A fitted model's guesses (not calculations).

Ge13O30Ti7 [P1, no. 1], V_O^{×}, O-rich regime | ML-r²SCAN+U | defect formation energy: 3.66 eV
BiLa6N12 [R-3, no. 148], V_Bi^{×}, Bi-rich regime | ML-r2SCAN meta-GGA | defect formation energy: 1.56 eV
Ni5Sb2 [C2/m, no. 12], V_Sb^{×}, Sb-rich regime | ML-r2SCAN meta-GGA | defect formation energy: 2.25 eV
LaO4Si [P21/c, no. 14], V_La^{×}, La-rich regime | ML-r2SCAN meta-GGA | defect formation energy: 14.94 eV